{"formula": "rhombohedral Ga2P2O7F2", "sg": "R-3", "xc": "ML-r²SCAN, of the electrons alone, at long wavelengths", "birefringence": 0.024}
{"formula": "trigonal V5Sc3", "sg": "P-3", "xc": "ML-r²SCAN", "size of the spin polarisation at Fermi level [%]": 0.5}